Neural-network predictions for possibly hypothetical materials (not simulated directly)

amorphous SiO2/HfO2 with an oxide layer of 75% Zr and 25% Pr was studied in ML-r²SCAN (remark: a learned potential made the glass; this method failed a lab check; the HfO2 is largely crystalline), where its threshold shift equals -0.240 V. iridium containing dissolved platinum at 600 kelvin was studied in ML-r²SCAN, where its free energy of segregation to grain boundaries equals -0.32 eV. the cubic BaTe(100)/cubic ZnGa$_2$O$_4$(100) interface was studied in ML-r²SCAN+rVV10 with HSE06 band edges, where its valence offset (film less substrate) equals 3.09 eV. Within ML-HSE06 + spin-orbit coupling, the AlSb$_{0.25}$As$_{0.75}$–Ga$_{0.1875}$In$_{0.8125}$As heterointerface (substrate: InP(110)) (remark: this method failed a lab check) is found to have a hole barrier from the first layer into the second of -0.28 eV. Within ML-r²SCAN with HSE06 band edges, a Ru$_\text{Cu}$ center in copper indium oxide (R$\bar{3}$m, #166) (optimal growth conditions for forming the defect) (remark: further charges may be stable) is found to have a formation energy with Fermi level in mid gap of 2.77 eV. A H$_\text{i}$ center in Ag$_3$SbSe$_2$S$_2$ (C2, #5) was studied in ML-r²SCAN+rVV10 with HSE06 band edges (remark: further charges may be stable), where its transition level above valence band (+1/0) equals 0.93 eV. a largely disordered Al$_3$Ni gate electrode on amorphous Al$_2$O$_3$, interfacial oxygen 7 nm⁻² was studied in ML-r²SCAN (remark: a learned potential made the glass; this method failed a lab check), where its effective work function equals 3.43 eV. a-Si$_{31.7}$Mg$_{2.4}$O$_{65.9}$ was studied in ML-HSE06 (remark: a learned potential made the glass), where its predicted gap with tail states equals 6.00 eV.